Machine-learning estimates, not calculations

Formula; Case; Functional; Remark; +2/+1 level relative to the VBM [eV]
α-Al2O3; niobium substituting for aluminum paired with an Y_Al substitution; ML-predicted HSE06; shallow levels aren't counted; 3.78